Surrogate-model predictions

1. ZnTe in F-43m, Si on Te's site next to Si on Te's site: ML-estimated HSE06 binding energy when E_F lies at the conduction band's bottom -1.01 eV
2. m-HfO2, Al_Hf substitution paired with lutetium at a hafnium site: ML-estimated HSE06 energy lowering upon pairing, Al_Hf(0) + Lu_Hf(0) → Al_Hf–Lu_Hf(0) 1.52 eV
3. hexagonal La2O3, Ca_La-Hf_La pair: ML-estimated HSE06 complex binding energy for total charge -2 0.17 eV
4. wurtzite GaN in P63mc, I_N-W_Ga complex: ML-HSE06 charge-neutral pair binding energy 1.01 eV
5. rutile GeO2 in P42/mnm, substitutional As on the Ge site in the first coordination shell of Cu at a site normally held by Ge: ML-predicted HSE06 fixed-charge binding energy (q = -1) 1.14 eV
6. β-Ga2O3, vacancy-assisted La on Ga sites (with V_Ga) carrying total charge -3: ML-HSE06 activation energy for migration 2.4 eV
7. w-AlN, Nb on the Al sublattice next to Mg occupying one Al site: ML-estimated HSE06 binding energy (positive if they attract) (Mg_Al(-1) + Nb_Al(+1) → Mg_Al–Nb_Al(0)) 0.66 eV
8. Al2O3 in C2/m, migration of interstitial I, θ-phase, charge +1: estimated r2SCAN activation energy for migration 0.39 eV
9. InGaZnO4 in P2/m, Hf_Zn-Zr_In pair, an ordered alloy: ML-estimated HSE06 binding energy (positive if they attract) (Fermi level at mid-gap) -0.33 eV
10. rhombohedral LaAlO3 in #167, Zn substitutional on Al complexed with interstitial vanadium: estimated HSE Eb ((Zn_Al-vanadium_i)[2+] formed from Zn_Al[-] + vanadium_i[3+], energy cost of separating the pair) 0.96 eV
11. rutile SnO2 in P42/mnm, Li interstitial next to C substituting for O: ML-HSE06 binding energy (positive if they attract) (between neutral defects) 1.28 eV
12. HfZrO4 in Pc, Mg atom occupying a Hf site next to Si at an O site, an ordered alloy: ML-predicted HSE06 (remark: shallow levels aren't counted) location of ε(-2/-4) above the valence band edge 3.98 eV
13. TaN in P-6m2, As_Ta with a neighbouring V_Ta, WC-type: surrogate r2SCAN migration enthalpy 3.2 eV
14. diamond-cubic Ge, P substituting for Ge next to a Ge atom at an interstitial site: ML-predicted HSE06 (remark: shallow levels aren't counted) transition level below conduction band (+1/0) 0.14 eV
15. zinc-blende InP, interstitial Pt atom, q = +1: estimated r2SCAN migration barrier 0.6 eV
16. tetragonal ZrO2, Sc(i) carrying total charge +3: ML-predicted HSE06 long-range migration barrier 2.41 eV
17. beta-SiC, As_Si-O_C complex: surrogate HSE06 binding energy (positive if they attract) (As_Si(+1) + O_C(+2) → As_Si–O_C(+3)) -1.66 eV
18. wurtzite ZnO in P63mc, molybdenum in place of one zinc atom next to a Na_Zn substitution: ML-HSE06 reaction energy gain for Mo_Zn(+2) + Na_Zn(-1) → Mo_Zn–Na_Zn(+1) 0.99 eV
19. hafnon (HfSiO4), P on O's site next to Se on O's site: ML-HSE06 (remark: shallow levels aren't counted) -1/-3 level relative to the VBM 7.13 eV
20. rock-salt MgO, La on the Mg site beside substitutional B on the Mg sublattice: ML-estimated HSE06 pair binding energy at total charge +1 0.57 eV
21. cubic Y2O3, complex of fluorine at an oxygen site and substitutional tellurium on the oxygen sublattice: ML-predicted HSE06 binding energy of the neutral pair 0.59 eV
22. AlAs in F-43m, N migration by the vacancy mechanism, zinc-blende, on As's site, paired with a vacancy of As, charge +1: estimated r2SCAN migration enthalpy 3.02 eV
23. β-Si3N4, Y-on-Si substitution next to a single Ag atom replacing Si: surrogate HSE06 (remark: shallow levels aren't counted) CBM-referenced depth of ε(-3/-4) 2.1 eV
24. ZrSiO4 in I41/amd, Ge on interstitial sites, q = +4, zircon-type: estimated HSE06 migration barrier 1.07 eV